Values estimated by a neural network for known or invented materials (not first-principles results):

Calculations on melt-quenched amorphous Hf₀.₅La₀.₂₆Al₀.₁₈Zr₀.₀₆O₁.₇₈ with ML-r²SCAN+rVV10 (remark: a learned potential made the glass) yield an E of 121 GPa.